Machine-learning estimates, not calculations

ML-r2SCAN+rVV10 predicts that a body-centered cubic K(100)/cubic Laves phase NdMg2(100) junction has an ideal work of separation (W_sep) of 0.68 J m-2.
ML-r2SCAN+rVV10 gives a cubic FeNi3(111)/rhombohedral Ca2PI(0001) junction (remark: this method failed a lab check: work of separation) an ideal work of separation (W_sep) of 0.49 J m-2.
ML-r2SCAN+rVV10 gives P6/mmm TiB2(0001) on P213 PtAl(100) an ideal work of separation (W_sep) of 4.31 J m-2.
ML-r2SCAN+rVV10 gives a tetragonal Bi2O2Se(112)/hexagonal Al5C3N(0001) junction an ideal work of separation (W_sep) of 0.79 J m-2.
ML-r2SCAN+rVV10 predicts that Pm-3m Ti3AlC(111) on P-3m1 CaMg2N2(0001) (remark: this method failed a lab check: work of separation) has an ideal work of separation (W_sep) of 2.32 J m-2.
ML-r2SCAN+rVV10 gives a tetragonal FePt(101)/rhombohedral TlBiS2(0001) junction (remark: this method failed a lab check: work of separation) an ideal work of separation (W_sep) of 0.69 J m-2.
ML-r2SCAN+rVV10 gives an ε-Cu15Si4(100)/orthorhombic V3B4(001) junction an ideal work of separation (W_sep) of 4.01 J m-2.
ML-r2SCAN+rVV10 gives a cubic TiIr3(110)/cubic GeTe(100) junction (remark: this method failed a lab check: work of separation) an ideal work of separation (W_sep) of 3.17 J m-2.
ML-r2SCAN+rVV10 predicts that Re(0001) on top of Ca-ended CaTiO3(010) (remark: this method failed a lab check: a work of adhesion's change between two substrates) has a separation work of 1.19 J m-2.
ML-r2SCAN+rVV10 gives a trigonal Ag2F(10-10)/cubic SiGe(110) junction (remark: this method failed a lab check: work of separation) an ideal work of separation (W_sep) of 2.18 J m-2.
ML-r2SCAN+rVV10 gives a hexagonal Tc(0001)/hexagonal PbI2(0001) junction (remark: this method failed a lab check: work of separation) an ideal work of separation (W_sep) of 0.53 J m-2.
ML-r2SCAN+rVV10 predicts that a β-Ta2N(0001)/hexagonal Ti(10-10) junction has an ideal work of separation (W_sep) of 5.06 J m-2.
ML-r2SCAN+rVV10 predicts that RuAl(110) on top of PbO(001) (remark: this method failed a lab check: a work of adhesion's change between two substrates) has a separation work of 0.95 J m-2.
ML-r2SCAN+rVV10 predicts that a hexagonal InN(10-10)/orthorhombic InS(101) junction has an ideal work of separation (W_sep) of 1.35 J m-2.
ML-r2SCAN+rVV10 gives TiAl(101) on MgF2(100) (rutile structure) (remark: this method failed a lab check: a work of adhesion's change between two substrates) a separation work of 0.5 J m-2.
ML-r2SCAN+rVV10 gives a CsCl-type TiRe(100)/cubic SrCl2(111) junction (remark: this method failed a lab check: work of separation) an ideal work of separation (W_sep) of 0.6 J m-2.